Neural-network predictions for known or invented materials

At the ML-HSE06 level, Y4Pu9Ni4Pt3O36 (No. 6) shows an estimated electronic band gap of 1.07 eV.

According to ML-r2SCAN, RhCu47Sn16 (No. 8) has a plasma energy of 4.31 eV.